| Formula | Space group | System | Theory | Surface energy [J/m²] |
|---|---|---|---|---|
| Ir2FAs2 | I4/mmm | (001) surface | ML-r²SCAN | 0.14 |
| AlTi$_3$PO$_3$ | R3m, No. 160 | (0001) face | ML-r2SCAN+rVV10 | 0.98 |
| Al2 Cl1 O4 Pr1 | No. 4 | (100) slab | ML-r2SCAN+rVV10 | 0.96 |
| rhodium(III) phosphate | Pnma, No. 62 | (201) face | ML-r²SCAN | 1.27 |
| Li2LuIn5Te10 | C2/m | (10-1) surface | ML-r²SCAN | 0.23 |
| CoNi$_6$Ga | R$\bar{3}$m, No. 166 | (0001) face | ML-r²SCAN | 1.92 |
| Nb$_2$Ni$_3$B$_2$ | Cmmm, No. 65 | (010) face | ML-r²SCAN | 2.67 |
| Ti$_4$Zn$_4$Co$_3$Ni$_4$Rh | F$\bar{4}$3m, No. 216 | (111) face | ML-r²SCAN | 2.31 |
| Ni$_2$Cr$_2$Si$_2$O$_9$ | P$\bar{3}$c1, No. 165 | (01$\bar{1}$2) face | ML-r2SCAN+U | 1.57 |
| ThAgAuInAl | P4/nmm, No. 129 | (100) face | ML-r²SCAN | 1.22 |
| Mg$_4$Rh$_2$In$_3$ | C2/m, No. 12 | (101) face | ML-r²SCAN | 0.95 |
| SrSn2Br6 | C2/m | (310) surface | ML-r2SCAN+D4 | 0.15 |